NaNbO3/PbHfO3 heterojunction, coherently strained to (001)-oriented Ba0.5Ca0.5HfO3; an ML model of a dielectric-dependent hybrid + SOC (remark: this method failed a lab check); conduction band offset ΔEc (positive if lower in NaNbO3) 0.93 eV
β-Al0.75In0.25GaO3/β-Al1.25In0.5Ga0.25O3 on β-Al0.25Ga1.75O3(010); an ML model of a dielectric-dependent hybrid + SOC (remark: this method failed a lab check); conduction band offset ΔEc (positive if lower in β-Al0.75In0.25GaO3) -0.14 eV